crystal	symmetry	functional	bulk modulus B [GPa]
Au<sub>3</sub>CuMg<sub>2</sub>	P6/mmm, hexagonal	ML-r2SCAN	102